Values estimated by a neural network for materials that may not exist.

Ag2Ta5K3Br30 (P-1, no. 2) / ML-r²SCAN+rVV10 shifted to the HSE06 gap / direct absorption edge (α = 1 μm⁻¹) 2.50 eV
ThZnY2O6 (P2_1/c, no. 14) / ML-r²SCAN shifted to the HSE06 gap / direct absorption edge (α = 1 μm⁻¹) 5.77 eV
Sn2CdMgLa12Ge2S28 (P3, no. 143) / ML-r²SCAN shifted to the HSE06 gap / direct absorption edge (α = 1 μm⁻¹) 3.05 eV
ZrRa3Te5 (I4/mcm, no. 140) / ML-r²SCAN+rVV10 shifted to the HSE06 gap / direct absorption edge (α = 1 μm⁻¹) 1.79 eV
RbNb13O33 (C2/m) / ML-r²SCAN shifted to the HSE06 gap / direct absorption edge (α = 1 μm⁻¹) 4.17 eV
Be2KRb3H8 (Cc, no. 9) / ML-r²SCAN shifted to the HSE06 gap / direct absorption edge (α = 1 μm⁻¹) 5.59 eV
CsSO3Br (P-3m1, no. 164) / ML-r²SCAN shifted to the HSE06 gap / direct absorption edge (α = 1 μm⁻¹) 5.79 eV
C8H9As3 (F222) / ML-r²SCAN+rVV10 shifted to the HSE06 gap / direct absorption edge (α = 1 μm⁻¹) 3.88 eV
CoAg2Br4 (I-42m, no. 121) / ML-r²SCAN+U+rVV10 shifted to the HSE06 gap / direct absorption edge (α = 1 μm⁻¹) 3.39 eV
Ca3B3N5 (P-1, no. 2) / ML-r²SCAN shifted to the HSE06 gap / direct absorption edge (α = 1 μm⁻¹) 4.30 eV
C6H6IKO4S (P2_1/c, no. 14) / ML-r²SCAN+rVV10 shifted to the HSE06 gap / direct absorption edge (α = 1 μm⁻¹) 4.71 eV
PaCN2Cl (I4/mmm, no. 139) / ML-r²SCAN shifted to the HSE06 gap / direct absorption edge (α = 1 μm⁻¹) 2.13 eV
Li2GeOS2 (C2/c, no. 15) / ML-r²SCAN+rVV10 shifted to the HSE06 gap / direct absorption edge (α = 1 μm⁻¹) 4.13 eV
NbBaTlS4 (P1, no. 1) / ML-r²SCAN+rVV10 shifted to the HSE06 gap / direct absorption edge (α = 1 μm⁻¹) 2.81 eV
sodium selenide (R3, no. 146) / ML-r²SCAN+rVV10 shifted to the HSE06 gap / direct absorption edge (α = 1 μm⁻¹) 2.91 eV
NiCaO3 (P6_3/mmc, no. 194) / ML-r²SCAN+U shifted to the HSE06 gap / direct absorption edge (α = 1 μm⁻¹) 3.17 eV